Approximate values from a learned model for known or invented materials:

Calculations on BeCd2Se3 in No. 9 with ML-GW (G₀W₀@r2SCAN) yield an estimated band gap of 2.60 eV.
Calculations on VSeAs in No. 166 with ML-HSE06 yield an estimated band gap of 0.00 eV.
With ML-HSE06, we obtain for PbFe2(P2O7)Cl2 in P21/c an estimated band gap of 3.88 eV.
Calculations on Y12Cr3Te6Se8S2 in Amm2 with ML-HSE06 yield an estimated band gap of 0.00 eV.
With ML-HSE06, we obtain for Cd3Be2SiP2Se4 in No. 8 an estimated band gap of 2.25 eV.
With ML-HSE06, we obtain for Sn2TeMoSe5 in No. 25 an estimated band gap of 0.00 eV.
With ML-HSE06, we obtain for IrO3(NO2)2 in No. 164 an estimated band gap of 0.23 eV.
With ML-HSE06, we obtain for Tb3YS4 in No. 12 (remark: 4f levels left out) an estimated band gap of 0.00 eV.
With ML-HSE06, we obtain for C4H12N6 in No. 14 an estimated band gap of 5.79 eV.
With ML-HSE06, we obtain for V7NiRu4Pt8 in No. 47 an estimated band gap of 0.00 eV.
With ML-HSE06, we obtain for CrSiSe2F in No. 123 an estimated band gap of 0.00 eV.
Calculations on AgAuYSeO4 in No. 10 with ML-HSE06 yield an estimated band gap of 2.08 eV.